{"formula": "(111) TiAuAl2 surface", "sg": "#123", "xc": "an ML model of the study of adsorption in HSE06 (starting from r2SCAN+rVV10's structures)", "adsorption energy of O by HSE06 [eV]": -1.97}
{"formula": "(001) ScSbSe3 surface", "sg": "#11", "xc": "ML-r2SCAN+rVV10", "ionization potential [eV]": 5.57}
{"formula": "Zn2SnB2Se6", "sg": "#160", "xc": "ML-DFT (r2SCAN)", "electronic permittivity by r2SCAN": 7.19}
{"formula": "Ba8Bi4O3", "sg": "#5", "xc": "ML-hybrid DFT (HSE06)", "estimated band gap [eV]": 0.17}
{"formula": "Ti7C6", "sg": "#2", "xc": "ML-DFT (r2SCAN)", "resistivity at 300 K [μΩ cm]": 26.7}
{"formula": "Mo(110) in contact with Sc2O3(110) (bixbyite structure)", "xc": "ML-r2SCAN+rVV10", "remark": "this method failed a lab check", "work of separation [J/m²]": 1.63}
{"formula": "Y6Zr2Se4S9", "sg": "#15", "xc": "ML-DFT (r2SCAN)", "electronic permittivity by r2SCAN": 6.71}
{"formula": "stack of two VRhTe4 monolayers", "xc": "ML-r2SCAN+rVV10", "remark": "this method failed a lab check", "work of separation [J/m²]": 0.417}